Estimates for ideal, clean interfaces

When the interface between Sc (0001) and ZnF2 (100) (rutile structure) is calculated with surrogate r2SCAN+rVV10 (remark: this method has passed no lab check, and failed one on pairs that react), the work of separation is 3.34 J/m².
When Rh(001) on TiAl-ended Ti3AlN(111) (antiperovskite structure) is calculated with surrogate r2SCAN+rVV10 (remark: this method has passed no lab check, and failed one on pairs that react), the work of separation is 6.14 J/m².
When NdGa2 (10-12) on a WC (10-10) substrate is calculated with surrogate r2SCAN+rVV10, the work of separation is 3.11 J/m².
When Y4C5 (010) on an In (110) substrate is calculated with surrogate r2SCAN+rVV10, the work of separation is 1.7 J/m².